Machine-learning estimates for materials that may not exist (not calculations).

When the cubic SiC2N4 (111)/trigonal SrMg2N2 (0001) heterojunction is calculated with ML-r²SCAN+rVV10 with HSE06 band edges, the valence-band offset (SiC2N4 minus SrMg2N2) is -2.35 eV.
We ran ML-r²SCAN+rVV10 with HSE06 band edges on the orthorhombic CaSO4 (100)/cubic SrF2 (111) heterojunction and found that its valence-band offset (CaSO4 minus SrF2) is 1.18 eV.
When P63/mmc MoS2(0001) on F-43m GaSb(110), fit 3 is calculated with ML-r²SCAN+rVV10 with HSE06 band edges, the valence-band offset (MoS2 minus GaSb) is -0.94 eV.
When the cubic SrZrO3 (100)/orthorhombic Ba2PdF6 (100) heterojunction is calculated with ML-r²SCAN+rVV10 with HSE06 band edges, the valence-band offset (SrZrO3 minus Ba2PdF6) is 0.62 eV.